Task: estimate the ML-r2SCAN meta-GGA result for the interface between crystalline Si and amorphous HfSiO$_4$ (remark: a learned potential made the glass).
Answer: W$_{sep}$ (unrelaxed) 1.47 J/m^2

Task: estimate the ML-r2SCAN meta-GGA result for crystalline Pt3ZrN4 on amorphous Al2O3 (remark: a learned potential made the glass).
Answer: W$_{sep}$ (unrelaxed) 1.52 J/m^2

Q: What does ML-r2SCAN meta-GGA give for the interface between crystalline Mo$_3$NbN$_4$ and amorphous Al$_2$O$_3$ (remark: a learned potential made the glass)?
A: The W$_{sep}$ (unrelaxed) is 1.53 J/m^2.

Task: estimate the ML-r2SCAN meta-GGA result for the interface between CrMn and amorphous Al$_2$O$_3$, with 7 interfacial O atoms per nm² (remark: a learned potential made the glass).
Answer: W$_{sep}$ (unrelaxed) 1.92 J/m^2

Q: What does ML-r2SCAN meta-GGA give for the interface between Cu$_3$Ta and amorphous ZrO$_2$ (remark: a learned potential made the glass)?
A: The W$_{sep}$ (unrelaxed) is 1.55 J/m^2.

Task: estimate the ML-r2SCAN meta-GGA result for the interface between Mo$_3$Ru and amorphous HfO$_2$, with 2 interfacial O atoms per nm² (remark: a learned potential made the glass).
Answer: W$_{sep}$ (unrelaxed) 2.98 J/m^2

Q: What does ML-r2SCAN meta-GGA give for the interface between In$_3$Hf and amorphous HfSiO$_4$ (remark: a learned potential made the glass)?
A: The W$_{sep}$ (unrelaxed) is 0.44 J/m^2.

Task: estimate the ML-r2SCAN meta-GGA result for the interface between Tc$_3$Ca and amorphous ZrO$_2$ (remark: a learned potential made the glass).
Answer: W$_{sep}$ (unrelaxed) 2.95 J/m^2